Estimates from a network trained on simulations (not first-principles results)

ML-r2SCAN+rVV10 and r2SCAN run on AsBaNa (P-62m, no. 189) finished: m*_pol (electron) = 0.313 m₀
ML-r2SCAN+rVV10 and r2SCAN run on CdF6GeSn (Cm, no. 8) finished: m*_pol (electron) = 3.23 m₀
ML-r2SCAN meta-GGA run on Ba2F7Y (P2_1/c, no. 14) finished: m*_pol (electron) = 1.94 m₀
ML-r2SCAN meta-GGA run on CsScF4 (P21/m) finished: m*_pol (electron) = 14.0 m₀